SrMg2V2O8 (I41cd), at 300 K by ML-DFT-r2SCAN => isotopically pure lattice thermal conductivity 1.72 W/(m K)